ML estimates for known or invented materials (not calculations)

Within ML-r2SCAN shifted to the HSE06 gap, Sr2OsSn2O8 (C2/m) is found to have an estimated absorption edge offset above Eg of 0.138 eV.

Within ML-r2SCAN+rVV10 shifted to the HSE06 gap, Cl3 Ga1 Sr1 (P2₁, no. 4) is found to have an estimated absorption edge offset above Eg of 0.135 eV.

Within ML-r2SCAN shifted to the HSE06 gap, Bi2 K1 Na1 O4 (C2, no. 5) is found to have an estimated absorption edge offset above Eg of 0.324 eV.

SrCa7O8 (P63/m) was studied in ML-r2SCAN+rVV10 shifted to the HSE06 gap, where its estimated absorption edge offset above Eg equals 0.200 eV.

N14H14P (P-1) was studied in ML-r2SCAN+rVV10 shifted to the HSE06 gap, where its estimated absorption edge offset above Eg equals 0.089 eV.

Within ML-r2SCAN+rVV10 shifted to the HSE06 gap, Cd1 Cs2 K2 Sb2 (R3̄m, no. 166) is found to have an estimated absorption edge offset above Eg of 0.613 eV.

Within ML-r2SCAN+rVV10 shifted to the HSE06 gap, Ag2In2OSe3 (C2) is found to have an estimated absorption edge offset above Eg of 0.091 eV.

MoO(Sb2O7) (C2/m) was studied in ML-r2SCAN+rVV10 shifted to the HSE06 gap, where its estimated absorption edge offset above Eg equals 0.531 eV.

Within ML-r2SCAN+rVV10 shifted to the HSE06 gap, C₁₉H₁₃ClO (P1̄, no. 2) is found to have an estimated absorption edge offset above Eg of 0.046 eV.

Cl6 In1 Rh1 (R3̄, no. 148) was studied in ML-r2SCAN shifted to the HSE06 gap, where its estimated absorption edge offset above Eg equals 0.134 eV.

Fe1 O5 Se1 Zn1 (Pbcm, no. 57) was studied in ML-r2SCAN shifted to the HSE06 gap, where its estimated absorption edge offset above Eg equals 0.513 eV.

Within ML-r2SCAN+rVV10 shifted to the HSE06 gap, Cl8 Pb1 Rb6 (R3̄, no. 148) is found to have an estimated absorption edge offset above Eg of 0.040 eV.